Surrogate-model predictions

BAs [F-43m], migration of interstitial hydrogen, zinc-blende, charge -1 by ML-estimated HSE06 → hopping barrier for long-range diffusion 1.15 eV
monoclinic HfO2, +3 state of O-site N with an adjacent O vacancy by ML-r2SCAN → energy barrier for diffusion (excluding formation) 2.03 eV
GaP, vanadium interstitial migration, +3 charge state by ML-DFT-HSE06 → migration barrier 1.59 eV
Cu2O, +1 state of the interstitial As atom, cuprite by ML-r2SCAN → migration barrier 0.67 eV
Ge [Fd-3m], Sb_i^+3, diamond-cubic by ML-predicted HSE06 → migration enthalpy 1.43 eV
LiTaO3, Ar interstitial in charge state 0, rhombohedral by ML-predicted r2SCAN → diffusion barrier 0.95 eV
zinc-blende ZnTe, diffusing As interstitials with charge -1 by ML-predicted r2SCAN → hopping barrier for long-range diffusion 0.6 eV
β-Si3N4, Sb interstitial in charge state -1 by ML-r2SCAN → kinetic barrier to long-range diffusion 0.31 eV
diamond, interstitial Mo atoms carrying total charge +2 by surrogate r2SCAN → migration barrier 3.44 eV
AlAs, interstitial Bi, q = +1, zinc-blende by ML-predicted r2SCAN → hopping barrier for long-range diffusion 1.18 eV
monoclinic ZrO2 [P2_1/c, no. 14], migration of the vanadium interstitial, +2 charge state by ML-DFT-HSE06 → migration barrier 2.76 eV
TiN [Fm-3m], Se_Ti-V_Ti pair, rock-salt by ML-predicted r2SCAN → migration barrier 4.03 eV
HfZrO4 [Pc], Fe migration by the interstitial mechanism, ordered ferroelectric, charge +4 by ML-predicted r2SCAN → migration enthalpy 2.43 eV
Al2O3 [C2/m], mobile interstitial Ru [+3], θ-phase by estimated HSE06 → hopping barrier for long-range diffusion 1.42 eV
silicon, interstitial Nb carrying total charge 0 by ML-predicted HSE06 → hopping barrier for long-range diffusion 2.31 eV
BeO, 0 state of Ti atom at an interstitial site, wurtzite by ML-predicted HSE06 → migration energy 1.24 eV
YF3 [Pnma], N_F bound to a nearest-neighbour F vacancy in the -1 charge state, orthorhombic by estimated r2SCAN → rate-limiting migration barrier 0.86 eV
GaSb [F-43m], interstitial Si atoms in the 0 charge state, zinc-blende by ML-estimated r2SCAN → long-range migration barrier 0.6 eV
SiC [P63mc], Li migration by the vacancy mechanism, 4H, on C's site, paired with a vacancy of C, charge -2 by ML-predicted r2SCAN → diffusion barrier 3.97 eV
ZnO [P63mc], N hopping via vacancies, wurtzite, on O's site, paired with a vacancy of O, charge +3 by surrogate r2SCAN → migration barrier 1.48 eV
zinc-blende ZnS, interstitially diffusing Sn with charge +2 by ML-HSE06 → migration barrier 1.11 eV
InGaZnO4, Sr interstitial [+2], ordered crystalline by estimated r2SCAN → rate-limiting migration barrier 1.35 eV
zinc-blende InP, diffusing H interstitials carrying total charge -1 by ML-r2SCAN → hopping barrier for long-range diffusion 1.09 eV
Y2O3 [Ia-3], interstitial Te diffusion, bixbyite, charge +2 by ML-HSE06 → rate-limiting migration barrier 1.53 eV